{"formula": "Lu2ScAs12F54", "sg": "R3", "xc": "ML-r2SCAN+U+rVV10", "high-frequency edge of the phonon DOS [1/cm]": 777}
{"formula": "Al1 Fe1 Ir1 Zr1", "sg": "Fdd2", "xc": "ML-DFT (r2SCAN)", "high-frequency edge of the phonon DOS [1/cm]": 356}
{"formula": "Ca2 Hf1 N4 Sn1", "sg": "P2/m", "xc": "ML-DFT (r2SCAN)", "high-frequency edge of the phonon DOS [1/cm]": 648}
{"formula": "Al3 O40 Ra6 Sb7 Ti8", "sg": "P63/m", "xc": "ML-DFT (r2SCAN)", "high-frequency edge of the phonon DOS [1/cm]": 877}
{"formula": "C1 O28 Si7 Y8", "sg": "Cm", "xc": "ML-DFT (r2SCAN)", "high-frequency edge of the phonon DOS [1/cm]": 1306}
{"formula": "CsNdSiS4", "sg": "P21", "xc": "ML-r2SCAN+rVV10", "high-frequency edge of the phonon DOS [1/cm]": 586}
{"formula": "Mn3Pd20P6", "sg": "Fdd2", "xc": "ML-DFT (r2SCAN)", "high-frequency edge of the phonon DOS [1/cm]": 377}
{"formula": "Cu1 O8 Se2 Zn1", "sg": "P21/c", "xc": "ML-DFT (r2SCAN)", "high-frequency edge of the phonon DOS [1/cm]": 959}
{"formula": "Cu1 Ga1 La1 Mg1", "sg": "F-43m", "xc": "ML-DFT (r2SCAN)", "high-frequency edge of the phonon DOS [1/cm]": 219}
{"formula": "S2 Se2 Sn1 Ti1", "sg": "P1", "xc": "ML-r2SCAN+rVV10", "high-frequency edge of the phonon DOS [1/cm]": 389}
{"formula": "Cs1 Gd1 O12 V4", "sg": "P21/c", "xc": "ML-DFT (r2SCAN)", "high-frequency edge of the phonon DOS [1/cm]": 1043}
{"formula": "Ag1 S1 Sc1 Se1", "sg": "P21", "xc": "ML-DFT (r2SCAN)", "high-frequency edge of the phonon DOS [1/cm]": 342}
{"formula": "CaTi4O10", "sg": "P1", "xc": "ML-r2SCAN+U", "high-frequency edge of the phonon DOS [1/cm]": 1025}
{"formula": "C2H6N4O4PCs", "sg": "Fdd2", "xc": "ML-r2SCAN+rVV10", "high-frequency edge of the phonon DOS [1/cm]": 3623}
{"formula": "B1 Ca2 Ga1 O5", "sg": "Ima2", "xc": "ML-DFT (r2SCAN)", "high-frequency edge of the phonon DOS [1/cm]": 1243}
{"formula": "Mo9 Si1", "sg": "P2/m", "xc": "ML-DFT (r2SCAN)", "high-frequency edge of the phonon DOS [1/cm]": 341}
{"formula": "Co1 O6 Pd1 Sr2", "sg": "Aea2", "xc": "ML-r2SCAN+U", "high-frequency edge of the phonon DOS [1/cm]": 673}
{"formula": "B1 C2 Na1 O6", "sg": "Pmc21", "xc": "ML-DFT (r2SCAN)", "high-frequency edge of the phonon DOS [1/cm]": 1784}
{"formula": "Ag2 Ga1 Ti5", "sg": "R-3m", "xc": "ML-DFT (r2SCAN)", "high-frequency edge of the phonon DOS [1/cm]": 293}
{"formula": "In3 Mo1 O6", "sg": "Ia-3", "xc": "ML-DFT (r2SCAN)", "high-frequency edge of the phonon DOS [1/cm]": 629}
{"formula": "Cd1 Cs1 Te3 Y1", "sg": "Cmcm", "xc": "ML-r2SCAN+rVV10", "high-frequency edge of the phonon DOS [1/cm]": 187}
{"formula": "C12H8SrN2O4", "sg": "P3m1", "xc": "ML-r2SCAN+rVV10", "high-frequency edge of the phonon DOS [1/cm]": 3454}
{"formula": "Cu1 La3 O5", "sg": "R3m", "xc": "ML-DFT (r2SCAN)", "high-frequency edge of the phonon DOS [1/cm]": 641}
{"formula": "Ti5GeSb2", "sg": "I4/mcm", "xc": "ML-DFT (r2SCAN)", "high-frequency edge of the phonon DOS [1/cm]": 334}